Machine-learning estimates, not calculations

Q: What does ML-estimated r2SCAN+rVV10 give for Fm-3m Ir(100) on Fm-3m Rb2O(100) (remark: this method failed a lab check: work of separation)?
A: The work of separation W_sep is 0.71 J m-2.

Task: estimate the ML-estimated r2SCAN+rVV10 result for a cubic MnS (100)/orthorhombic La3TaO7 (001) junction.
Answer: work of separation W_sep 1.27 J m-2

Q: What does ML-estimated r2SCAN+rVV10 give for a fcc Pt (100)/rhombohedral MoS2 (0001) junction (remark: this method failed a lab check: work of separation)?
A: The work of separation W_sep is 1.72 J m-2.

Q: What does ML-estimated r2SCAN+rVV10 give for a fcc Ag (110)/tetragonal Ti4O5 (100) junction?
A: The work of separation W_sep is 1.52 J m-2.

Q: What does ML-estimated r2SCAN+rVV10 give for a B2 TbMg (100)/orthorhombic LaRh (010) junction?
A: The work of separation W_sep is 1.36 J m-2.

Task: estimate the ML-estimated r2SCAN+rVV10 result for Pm-3m Pd3Sn(111) on Pm-3n Mo3Ge(110).
Answer: work of separation W_sep 3.77 J m-2

Q: What does ML-estimated r2SCAN+rVV10 give for a hexagonal NiSb (0001)/hexagonal MoSe2 (0001) junction (remark: this method failed a lab check: work of separation)?
A: The work of separation W_sep is 1.35 J m-2.

Task: estimate the ML-estimated r2SCAN+rVV10 result for an orthorhombic FeAl6 (001)/orthorhombic YGe3 (010) junction.
Answer: work of separation W_sep 2.23 J m-2

Task: estimate the ML-estimated r2SCAN+rVV10 result for La(111) on LaInO3(001) (orthorhombic perovskite structure) (remark: this method failed a lab check: a work of adhesion's change between two substrates).
Answer: work of separation W_sep 3.04 J m-2

Task: estimate the ML-estimated r2SCAN+rVV10 result for Fd-3m HfW2(100) on Fd-3m Ge(100) (remark: this method failed a lab check: work of separation).
Answer: work of separation W_sep 3.77 J m-2

Q: What does ML-estimated r2SCAN+rVV10 give for a β-TeO3 (11-20)/trigonal HfS2 (0001) junction?
A: The work of separation W_sep is 0.89 J m-2.

Q: What does ML-estimated r2SCAN+rVV10 give for an orthorhombic Ru4Si3 (001)/orthorhombic Bi2SiO5 (110) junction (remark: this method failed a lab check: work of separation)?
A: The work of separation W_sep is 2.07 J m-2.

Task: estimate the ML-estimated r2SCAN+rVV10 result for a cubic RuAl (111)/orthorhombic FeAl6 (001) junction.
Answer: work of separation W_sep 5.45 J m-2

Q: What does ML-estimated r2SCAN+rVV10 give for Pnnm CuSe2(001) on R-3m YOF(0001) (remark: this method failed a lab check: work of separation)?
A: The work of separation W_sep is 0.27 J m-2.

Task: estimate the ML-estimated r2SCAN+rVV10 result for an orthorhombic Pd2B (110)/hexagonal ScB2 (0001) junction.
Answer: work of separation W_sep 3.42 J m-2

Task: estimate the ML-estimated r2SCAN+rVV10 result for a rhombohedral Bi (0001)/orthorhombic ScGe (010) junction.
Answer: work of separation W_sep 0.84 J m-2